Q: What does ML-r²SCAN+rVV10 with HSE06 band edges give for monolayer BiOI on Sn(100) (remark: this method failed a lab check)?
A: The n-SBH is -0.34 eV.

Task: estimate the ML-r²SCAN+rVV10 with HSE06 band edges result for a Sb(0001) contact to HfS₂ monolayer (remark: this method failed a lab check).
Answer: n-SBH 0.24 eV

Task: estimate the ML-r²SCAN+rVV10 with HSE06 band edges result for a Re(101̄0) contact to antimonene monolayer (remark: this method failed a lab check).
Answer: n-SBH 0.99 eV

Q: What does ML-r²SCAN+rVV10 with HSE06 band edges give for monolayer ZrNCl on IrTe2 (remark: this method failed a lab check)?
A: The n-SBH is 0.45 eV.